Pa-3 PdAs2(110) on Ibam Ba2ZnAs2(010) by ML-r2SCAN+rVV10 with HSE06 band edges (remark: this method failed a lab check) -> n-type Schottky barrier height 0.67 eV
fcc Pd (100) contact to hexagonal YCuO2 (10-10) by ML-r2SCAN+rVV10 with HSE06 band edges (remark: this method failed a lab check) -> n-type Schottky barrier height 2.44 eV